Estimated by a model fitted to DFT

CuZn(110) on SrMoO4(001) (scheelite structure) was studied in surrogate r2SCAN+rVV10 (remark: this method failed a lab check: a work of adhesion's change between two substrates), where its interfacial cleavage energy equals 0.47 J/m^2. Within surrogate r2SCAN+rVV10, I4/mcm TiSb2(101) on P6/mmm HfB2(11-20) is found to have a work of separation (WoS) of 2.5 J/m^2. Within surrogate r2SCAN+rVV10, cubic SrPd2 (100) on an orthorhombic V3B4 (001) substrate is found to have a work of separation (WoS) of 2.99 J/m^2. cubic ScPt3 (110) on a rhombohedral CuAlO2 (01-12) substrate was studied in surrogate r2SCAN+rVV10 (remark: this method failed a lab check: work of separation), where its work of separation (WoS) equals 1.58 J/m^2. orthorhombic Ag3PS4 (100) on a trigonal BeF2 (10-11) substrate was studied in surrogate r2SCAN+rVV10, where its work of separation (WoS) equals 0.44 J/m^2. Within surrogate r2SCAN+rVV10, fcc Cu (111) on a cubic GaSb (111)A substrate (remark: this method failed a lab check: work of separation) is found to have a work of separation (WoS) of 1.67 J/m^2. the interface between Sc (0001) and Ca-terminated orthorhombic perovskite-structured CaZrO3 (010) was studied in surrogate r2SCAN+rVV10 (remark: this method failed a lab check: a work of adhesion's change between two substrates), where its interfacial cleavage energy equals 1.62 J/m^2. tetragonal Mo3B2 (100) on an AuCu3-type TmIn3 (110) substrate was studied in surrogate r2SCAN+rVV10, where its work of separation (WoS) equals 3.16 J/m^2.